Ba2Ag3Sn9Sb4 (P4mm, No. 99) by ML-r²SCAN+rVV10 (remark: probably metallic, and in good metals electrons carry most of the heat) → minimum lattice thermal conductivity 0.364 W/(m K)
Ca4Ni3Ge (Pmm2) by ML-r²SCAN → least unscreened plasma energy over polarisations 1.57 eV
CaLa9Mg10Ag2 (Cmm2) by ML-r²SCAN → interband ε2 (0.75 eV) 57
MgAuAl2 (Amm2) by ML-r²SCAN → states at Fermi level with spin-orbit coupling 0.267 per eV per atom